{"formula": "monoclinic C2H3Cd2N3O5S", "sg": "C2/c, #15", "xc": "ML-r2SCAN+rVV10 shifted to the HSE06 gap", "index of refraction at 589 nm": 1.74}
{"formula": "monoclinic RbEr(SO4)2", "sg": "P2_1/m, #11", "xc": "ML-r2SCAN shifted to the HSE06 gap", "index of refraction at 589 nm": 1.62}
{"formula": "orthorhombic Fr2NiSe2", "sg": "Ibam, #72", "xc": "ML-r2SCAN+rVV10 shifted to the HSE06 gap", "index of refraction at 589 nm": 2.41}
{"formula": "triclinic C10H15N9Mg", "sg": "P-1, #2", "xc": "ML-r2SCAN+rVV10 shifted to the HSE06 gap", "index of refraction at 589 nm": 1.76}